- C28H22N4O2 in P-1: ML-r2SCAN+rVV10 shifted to the HSE06 gap direct absorption onset at α = 10 μm⁻¹ 3.47 eV
- hexagonal RbPtBr3 in #194: ML-r2SCAN+U+rVV10 shifted to the HSE06 gap direct absorption onset at α = 10 μm⁻¹ 3.74 eV
- hexagonal CaV2Ag3O9 in #169: ML-r2SCAN+U shifted to the HSE06 gap direct absorption onset at α = 10 μm⁻¹ 1.56 eV
- orthorhombic MgC4B2H4I2 in #74: ML-r2SCAN+rVV10 shifted to the HSE06 gap direct absorption onset at α = 10 μm⁻¹ 4.24 eV